Estimates, from a fitted model

yeah Pb0.81Sr0.19Se has an ML-estimated fundamental gap of 0.84 electronvolts